amorphous Si59La38Al3 oxide
functional: an ML model of a learned potential
density: 4.0 g/cm³

glassy Te0.47Sb0.25Ge0.2Si0.08
functional: an ML model of a learned potential
density: 5.4 g/cm³

glassy Se0.5As0.33Sb0.12Si0.05
functional: an ML model of a learned potential
density: 4.4 g/cm³

amorphous Sc39Si33La28 oxide
functional: an ML model of a learned potential
density: 4.2 g/cm³

glassy Al0.39Sr0.36Si0.25O1.45
functional: an ML model of a learned potential
density: 3.4 g/cm³

glassy Si0.38Ga0.34S0.14Te0.14
functional: an ML model of a learned potential
density: 4.1 g/cm³

glassy Sr0.64Si0.36O1.36
functional: an ML model of a learned potential
density: 3.9 g/cm³

amorphous La47Si46Ti7 oxide
functional: an ML model of a learned potential
density: 4.5 g/cm³

non-crystalline Ga0.86Si0.07As0.04Ge0.03
functional: an ML model of a learned potential
density: 4.7 g/cm³

amorphous Se81Al19 oxide
functional: an ML model of a learned potential
density: 3.5 g/cm³

amorphous As88Al12 oxide
functional: an ML model of a learned potential
density: 3.4 g/cm³

glassy As0.36S0.34Ge0.14Si0.11Se0.05
functional: an ML model of a learned potential
density: 3.3 g/cm³

glassy Si0.5Al0.44Ti0.06O1.78
functional: an ML model of a learned potential
density: 2.5 g/cm³

glassy Si0.52Al0.43Ti0.05O1.78
functional: an ML model of a learned potential
density: 2.4 g/cm³

glassy Te0.64Se0.26Si0.08Ge0.02
functional: an ML model of a learned potential
density: 5.0 g/cm³

glassy silicon lanthanum oxynitride (La/(Si+La) = 0.18, N/(N+O) = 0.38)
functional: an ML model of a learned potential
density: 3.5 g/cm³

glassy Al0.57Si0.18Sc0.18Sr0.07O1.55
functional: an ML model of a learned potential
density: 3.1 g/cm³

glassy aluminum oxynitride (N/(N+O) = 0.12)
functional: an ML model of a learned potential
density: 3.0 g/cm³

amorphous Si76Y12Ta8La4 oxynitride with 23% N
functional: an ML model of a learned potential
density: 3.5 g/cm³

glassy Si0.81Co0.19
functional: an ML model of a learned potential
density: 3.7 g/cm³

glassy Se0.83As0.17
functional: an ML model of a learned potential
density: 4.1 g/cm³

glassy silicon lanthanum oxynitride (La/(Si+La) = 0.38, N/(N+O) = 0.24)
functional: an ML model of a learned potential
density: 4.3 g/cm³

glassy Mg0.58Si0.42O1.42
functional: an ML model of a learned potential
density: 2.7 g/cm³

glassy Sb0.81Ga0.19
functional: an ML model of a learned potential
density: 5.6 g/cm³

glassy Ga0.78Sr0.22O1.39
functional: an ML model of a learned potential
density: 4.2 g/cm³

glassy Si0.52S0.44Ga0.04
functional: an ML model of a learned potential
density: 2.4 g/cm³

glassy Si0.53Mg0.3Y0.17O1.61
functional: an ML model of a learned potential
density: 3.0 g/cm³

glassy silicon yttrium oxynitride (Y/(Si+Y) = 0.11, N/(N+O) = 0.11)
functional: an ML model of a learned potential
density: 2.6 g/cm³

amorphous Al55Y25Si13Ta7 oxide
functional: an ML model of a learned potential
density: 3.9 g/cm³

amorphous As39Ge24Te27Se10
functional: an ML model of a learned potential
density: 4.9 g/cm³

glassy Se0.54Si0.23S0.23
functional: an ML model of a learned potential
density: 2.9 g/cm³

glassy Sr0.63Sc0.24Si0.13O1.25
functional: an ML model of a learned potential
density: 4.1 g/cm³